A fitted model's guesses.

## Li4Al20O31 (No. 146), (10-17) surface plane
ML-r2SCAN meta-GGA results
valence band maximum below the vacuum level: 5.1 eV

## Ga3S4 (No. 164), (10-11) surface plane
ML-r2SCAN+rVV10 results
valence band maximum below the vacuum level: 6.1 eV

## KYS2 (R-3m), (10-14) surface
ML-r2SCAN meta-GGA results
valence band maximum below the vacuum level: 5.0 eV

## HfOTe (No. 129), (001) surface plane
ML-r2SCAN meta-GGA results
valence band maximum below the vacuum level: 5.4 eV

## NaLuTi2O6 (No. 31), (110) surface plane
ML-r2SCAN meta-GGA results
valence band maximum below the vacuum level: 6.5 eV

## BaZn3O4 (Pmn21), (010) surface
ML-r2SCAN meta-GGA results
valence band maximum below the vacuum level: 4.7 eV

## MgCoSi2O6 (No. 15), (011) surface plane
ML-r2SCAN+U+rVV10 results
valence band maximum below the vacuum level: 6.2 eV

## NbO(PO4) (niobium oxide phosphate) (No. 36), (021) surface plane
ML-r2SCAN meta-GGA results
valence band maximum below the vacuum level: 8.4 eV

## Sr4PdSe3 (R-3m), (01-15) surface
ML-r2SCAN+rVV10 results
valence band maximum below the vacuum level: 3.5 eV

## Ca3AlP3 (No. 14), (100) surface plane
ML-r2SCAN+rVV10 results
valence band maximum below the vacuum level: 3.8 eV

## ScY2AlO6 (P-1), (100) surface
ML-r2SCAN meta-GGA results
valence band maximum below the vacuum level: 6.1 eV

## SrAuO2 (C2/m), (021) surface
ML-r2SCAN meta-GGA results
valence band maximum below the vacuum level: 4.5 eV

## Mg4BeO5 (P3m1), (11-20) surface
ML-r2SCAN+rVV10 results
valence band maximum below the vacuum level: 5.2 eV

## CsTbTe2 (No. 194), (0001) surface plane
ML-r2SCAN+rVV10 results
remark: 4f levels left out
valence band maximum below the vacuum level: 1.6 eV

## BeHgSi2P4 (No. 82), (100) surface plane
ML-r2SCAN meta-GGA results
valence band maximum below the vacuum level: 5.4 eV

## FrAuSe4 (No. 19), (100) surface plane
ML-r2SCAN+rVV10 results
valence band maximum below the vacuum level: 4.7 eV

## KTaN2 (No. 61), (102) surface plane
ML-r2SCAN meta-GGA results
valence band maximum below the vacuum level: 2.9 eV

## LiLa2VO6 (No. 14), (011) surface plane
ML-r2SCAN meta-GGA results
valence band maximum below the vacuum level: 5.3 eV

## Fr2AgAsSe4 (No. 82), (100) surface plane
ML-r2SCAN meta-GGA results
valence band maximum below the vacuum level: 5.0 eV

## ZnSiN2 (zinc silicon nitride) (No. 33), (010) surface plane
ML-r2SCAN meta-GGA results
valence band maximum below the vacuum level: 6.0 eV

## Mg3WN4 (No. 31), (100) surface plane
ML-r2SCAN+rVV10 results
valence band maximum below the vacuum level: 5.1 eV

## ZnBeSe2 (No. 156), (11-22) surface plane
ML-r2SCAN meta-GGA results
valence band maximum below the vacuum level: 6.0 eV

## RbYBiAuSe4 (No. 2), (010) surface plane
ML-r2SCAN+rVV10 results
valence band maximum below the vacuum level: 4.1 eV

## CsSbS2 (P63/mmc), (20-21) surface
ML-r2SCAN meta-GGA results
valence band maximum below the vacuum level: 3.9 eV

## SbRuO3 (No. 60), (100) surface plane
ML-r2SCAN+U results
valence band maximum below the vacuum level: 4.4 eV

## Ag2MgGeTe2S2 (No. 5), (010) surface plane
ML-r2SCAN meta-GGA results
valence band maximum below the vacuum level: 5.6 eV

## Al2Ta6O11 (No. 164), (0001) surface plane
ML-r2SCAN meta-GGA results
valence band maximum below the vacuum level: 4.1 eV

## Li2PoO3 (Cmme), (101) surface
ML-r2SCAN+rVV10 results
valence band maximum below the vacuum level: 5.4 eV

## SrCaZn2AgAs3 (No. 2), (01-1) surface plane
ML-r2SCAN meta-GGA results
valence band maximum below the vacuum level: 3.8 eV

## BaMgB12 (No. 225), (111) surface plane
ML-r2SCAN+rVV10 results
valence band maximum below the vacuum level: 4.3 eV

## Al3AsS3 (No. 8), (010) surface plane
ML-r2SCAN meta-GGA results
valence band maximum below the vacuum level: 6.1 eV

## yavapaiite-type BaMo(PO4)2, (20-1) surface plane
ML-DFT (PBEsol) results
valence band maximum below the vacuum level: 5.6 eV